Predictions of a model fitted to DFT for real and hypothetical materials (not calculations).

orthorhombic BaGd2O4 (Pnma) | ML-r²SCAN (remark: without LO-TO splitting) | top zone-centre optical mode: 561 cm^-1
tetragonal Li2SrC3 (I4/mmm) | ML-r²SCAN (remark: without LO-TO splitting) | top zone-centre optical mode: 1774 cm^-1
rhombohedral Mg6In2As4WO23 (R-3m) | ML-r²SCAN (remark: without LO-TO splitting) | top zone-centre optical mode: 900 cm^-1
Sr2Ag2TeSeBr2 (P4mm) | ML-r²SCAN (remark: without LO-TO splitting) | top zone-centre optical mode: 170 cm^-1
monoclinic Zn2Sc2O5 (Pc) | ML-r2SCAN+U (remark: without LO-TO splitting) | top zone-centre optical mode: 661 cm^-1
trigonal BaGeP2O8 (P-3) | ML-r²SCAN (remark: without LO-TO splitting) | top zone-centre optical mode: 1189 cm^-1
triclinic K4CoMo3O12 (P-1) | ML-r²SCAN (remark: without LO-TO splitting) | top zone-centre optical mode: 949 cm^-1
Nb3Ti2In3 (P63/mcm) | ML-r²SCAN (remark: without LO-TO splitting) | top zone-centre optical mode: 284 cm^-1
triclinic CeCrTe3S2 (P-1) | ML-r2SCAN+U (remark: without LO-TO splitting) | top zone-centre optical mode: 332 cm^-1
triclinic NiPdTeO6 (P1) | ML-PBEsol+U (remark: without LO-TO splitting) | top zone-centre optical mode: 700 cm^-1
TiSn7O16 (C2) | ML-r²SCAN (remark: without LO-TO splitting) | top zone-centre optical mode: 762 cm^-1
Cs8KYZr3As8 (C2) | ML-r²SCAN (remark: without LO-TO splitting) | top zone-centre optical mode: 280 cm^-1
monoclinic YbSbO4 (C2/c) | ML-r²SCAN (remark: without LO-TO splitting) | top zone-centre optical mode: 732 cm^-1
Hf2TiGe21Se48 (C222) | ML-r2SCAN+rVV10 (remark: without LO-TO splitting) | top zone-centre optical mode: 336 cm^-1
GeB64 (P-43m) | ML-r²SCAN (remark: without LO-TO splitting) | top zone-centre optical mode: 1218 cm^-1
VSiO4 (P21/c) | ML-r2SCAN+U+rVV10 (remark: without LO-TO splitting) | top zone-centre optical mode: 1035 cm^-1
MgSn2As2 (P-3m1) | ML-HSEsol (remark: without LO-TO splitting) | top zone-centre optical mode: 221 cm^-1
tetragonal ordered In0.5Al0.5S (P43212) | ML-r2SCAN+rVV10 (remark: without LO-TO splitting) | top zone-centre optical mode: 491 cm^-1
Rb2PdN2 (P-3m1) | ML-r²SCAN (remark: without LO-TO splitting) | top zone-centre optical mode: 1621 cm^-1
K2SnF6 (P-3m1) | ML-r²SCAN (remark: without LO-TO splitting) | top zone-centre optical mode: 575 cm^-1
rhombohedral CdGa12P12S (R3) | ML-r2SCANh (remark: without LO-TO splitting) | top zone-centre optical mode: 393 cm^-1
tetragonal Cs2HgSnTe4 (I-42m) | ML-r2SCAN+rVV10 (remark: without LO-TO splitting) | top zone-centre optical mode: 186 cm^-1
hexagonal K3Ni2SbO6 (P6322) | ML-r2SCAN+U (remark: without LO-TO splitting) | top zone-centre optical mode: 622 cm^-1
Cu4NiSi2S7 (P21) | ML-r²SCAN (remark: without LO-TO splitting) | top zone-centre optical mode: 537 cm^-1
Ba2Ca4Fe3As3O18 (Cmc21) | ML-r2SCAN+rVV10 (remark: without LO-TO splitting) | top zone-centre optical mode: 813 cm^-1
Ca2Sb2S5 (P21/c) | ML-r2SCAN+rVV10 (remark: without LO-TO splitting) | top zone-centre optical mode: 354 cm^-1
tetragonal Ra4Hf3Se10 (I4/mmm) | ML-r²SCAN (remark: without LO-TO splitting) | top zone-centre optical mode: 230 cm^-1
rhombohedral NaMn2ScO4 (R-3m) | ML-r2SCAN+U (remark: without LO-TO splitting) | top zone-centre optical mode: 571 cm^-1
tetragonal Ba6Ti2In4Rh5 (I4/mmm) | ML-r²SCAN (remark: without LO-TO splitting) | top zone-centre optical mode: 274 cm^-1
hexagonal In6Ga9Ni16O35 (P63mc) | ML-r²SCAN (remark: without LO-TO splitting) | top zone-centre optical mode: 709 cm^-1
orthorhombic Zn2Si (Pnma) | ML-r²SCAN (remark: without LO-TO splitting) | top zone-centre optical mode: 314 cm^-1
rhombohedral CuCrF6 (R-3) | ML-r²SCAN (remark: without LO-TO splitting) | top zone-centre optical mode: 570 cm^-1